These calculated values have been blurred a little, so none is exact

* Si-I, P$_{\mathrm{Si}}$–Si$_{\mathrm{i}}$: approximate HSE06 hybrid DFT (remark: P_Si–Si_i(0) has rearranged away from the named sites) binding energy E$_b$ ((P$_{\mathrm{Si}}$-Si$_{\mathrm{i}}$)$^{×}$ from P$_{\mathrm{Si}}^{•}$ + Si$_{\mathrm{i}}$′, positive if bound) 1.26 eV